Rough figures, taken from calculations and perturbed at random.

Result for Ni in Ru at 700 K, approximate r2SCAN level, segregation free energy at grain boundaries (ΔF_seg): about -0.5 eV.
The E(Ge site, 1st atomic layer of Ge) − E(main interface site) that approximate r2SCAN assigns to substitutional Al on Ge or Si sites at the Ge/Si(001) interface (sheet concentration of 1.69×10¹⁴ atoms/cm²) is about 0.16 eV.
The approximate r2SCAN value of the energy of segregation to the interface from within In0.25Ga0.75N for O_N at the In0.25Ga0.75N/GaN(0001) interface (sheet concentration of 0.95×10¹⁴ atoms/cm²) is -0.05 eV.
Our approximate r2SCAN estimate of the upper limit on E_mig for 3D diffusion for La migration by the interstitial mechanism in YOF (R-3m, rhombohedral, charge +3) (remark: In r2SCAN the search met a form with two or more host atoms on other elements' sites, 3.7 eV under the path's top) is 3.9 eV.
In the approximate r2SCAN with HSE06 band edges description of the ZrN/AlGaN2 (000-1) interface (remark: this method failed its lab check), the n-type Schottky barrier is 2.6 eV.
For interstitial B diffusion in ordered ferroelectric Hf0.5Zr0.5O2 (Pc, q = +3), the migration energy barrier along the [1 0 0] direction expected from approximate r2SCAN is about 0.54 eV.
The value we adopt for the approximate HSE06 association energy (positive = bound) for neutral pair from neutral constituents of the vacancy-Mg pair (V_O–Mg_Sc) in bixbyite scandium oxide is 4.52 eV.
Next is a Σ5 (210) boundary in rhodium containing a substitutional chlorine impurity at the expanded site, where approximate r2SCAN puts the E_seg per defect at about -1.98 eV.
Our approximate HSE06 estimate of the metastable trap depth E_c − E_t (+/0) for the vacancy-F pair (V_O–F_O) in alpha-quartz germanium dioxide (P3_121) is 1.16 eV.
For the F-Ca pair (F_O–Ca_Y) in C-type yttrium oxide (remark: a level of Ca_Y–F_O(-1) may be missing), the approximate HSE06 trap depth E_c − E_t (-/2-) is about -0.1 eV.
Entry for the (100) twist grain boundary (Σ5) of W decorated with C in interstitial void no. 2: approximate r2SCAN (Ansatz, on a learned potential's structure, mesh ang: 32) E_seg per defect = -4.07 eV.
For Te replacing As or P at the interface of In0.5Ga0.5P grown on GaAs(001) (sheet concentration of 1.56×10¹⁴ atoms/cm²), we find the approximate r2SCAN dopant energy on the As sublattice deep inside GaAs, relative to the primary interface site to be 0.00 eV.
In this work, the segregation free energy at grain boundaries (ΔF_seg) for Zn solute in Ta at 800 K at the approximate r2SCAN level is -0.91 eV.
According to approximate r2SCAN+rVV10 with HSE06 band edges, the ΔE_c (WSeS relative to Sb2Te3) for monolayer WSeS stacked on monolayer Sb2Te3 equals about 0.8 eV.
The entry for a Σ19(116) grain boundary in Cu with its roomy atom taken out records the approximate r2SCAN (Ansatz, relaxing) E_seg per defect as about -0.25 eV.
Q: What is the approximate r2SCAN+rVV10 with HSE06 band edges ΔE_c (Ba2ZrS4 relative to AlInAs2) for tetragonal AlInAs2 (112) [zincblende (110)] covered by Ruddlesden-Popper Ba2ZrS4 (001)? A: about -0.61 eV.
If you need the association energy (positive = bound) for V_O^2+ + V_Zr^4- → (V_O–V_Zr)^2- for a zirconium–oxygen divacancy (V_Zr–V_O) in zircon-type ZrSiO4 (remark: v_Zr(-4) may not be converged), approximate r2SCAN gives 3.48 eV.
